Values estimated by a neural network:

ML-r2SCAN+rVV10 run on Ge₂As₂Se₄O in Cmmm finished: bulk modulus B = 36 GPa
ML-r2SCAN meta-GGA run on Mn3Ta2 in R-3m finished: bulk modulus B = 134 GPa